Estimated by a model fitted to DFT

Formula & Space group & Case & Theory & Remark & Result \\
\hline
rutile SnO2 & P42/mnm & Lu on Sn's site next to Mg on Sn's site & ML-predicted HSE & shallow levels aren't counted & transition level above valence band (0/-1) 1.17 eV \\
silicon-I & - & substitutional Mg adjacent to substitutional Zn (Mg$_\text{Si}$–Zn$_\text{Si}$) & ML-HSE & shallow levels aren't counted & transition level above valence band (0/-1) 0.44 eV \\
zincite (zinc oxide) & - & Re on the Zn site adjacent to the H interstitial (Re$_\text{Zn}$–H$_\text{i}$) & estimated HSE & shallow levels aren't counted & transition level above valence band (+3/+2) 1.39 eV \\
monoclinic hafnium oxide & - & Li on the Hf site adjacent to Sr on the Hf site (Li$_\text{Hf}$–Sr$_\text{Hf}$) & ML-estimated HSE & shallow levels aren't counted & transition level above valence band (-1/-3) 1.66 eV \\
bixbyite indium oxide & - & Be on the In site adjacent to La on the In site (Be$_\text{In}$–La$_\text{In}$) & surrogate HSE & shallow levels aren't counted & transition level above valence band (+1/0) 1.04 eV \\
α-alumina & - & S on the O site adjacent to Sr on the Al site (S$_\text{O}$–Sr$_\text{Al}$) & estimated HSE & shallow levels aren't counted & transition level above valence band (+1/0) 2.45 eV \\
cubic Y2O3 & Ia-3 & Cd on Y's site next to Si on Y's site & ML-predicted HSE & shallow levels aren't counted & transition level above valence band (+1/0) 1.16 eV \\
α-quartz GeO2 & P3121 & Al on Ge's site next to Mg on Ge's site & ML-HSE & shallow levels aren't counted & transition level above valence band (+2/+1) 0.37 eV \\
β-silicon nitride & P6$_3$/m & N vacancy adjacent to the Be interstitial (V$_\text{N}$–Be$_\text{i}$) & ML-predicted HSE & shallow levels aren't counted & transition level above valence band (+1/-1) 3.86 eV \\
wurtzite AlN & P63mc & Te on N's site next to a vacancy of Al & ML-estimated HSE & shallow levels aren't counted & transition level above valence band (+3/+2) 0.96 eV \\
wurtzite GaN & P63mc & Mn on Ga's site next to Y on Ga's site & estimated HSE & shallow levels aren't counted & transition level above valence band (0/-1) 1.76 eV \\
monoclinic zirconia & - & Nb on the Zr site adjacent to Ta on the Zr site (Nb$_\text{Zr}$–Ta$_\text{Zr}$) & ML-estimated HSE & shallow levels aren't counted & transition level above valence band (+2/+1) 3.63 eV \\
tetragonal strontium titanate & I4/mcm & Al on the Sr site adjacent to Zr on the Sr site (Al$_\text{Sr}$–Zr$_\text{Sr}$) & surrogate HSE & shallow levels aren't counted & transition level above valence band (+3/+1) 3.29 eV \\
alpha-quartz silica & P3$_2$21 & Cd on the Si site adjacent to the Li interstitial (Cd$_\text{Si}$–Li$_\text{i}$) & surrogate HSE & shallow levels aren't counted & transition level above valence band (0/-1) 1.8 eV \\
BN (boron nitride) & F-43m & Fe on the B site adjacent to a N vacancy (Fe$_\text{B}$–V$_\text{N}$) & ML-predicted HSE & shallow levels aren't counted & transition level above valence band (+1/0) 2.29 eV \\
2H-molybdenum disulfide & - & Mg on the Mo site adjacent to O on the S site (Mg$_\text{Mo}$–O$_\text{S}$) & surrogate HSE & shallow levels aren't counted & transition level above valence band (-2/-3) 1.14 eV \\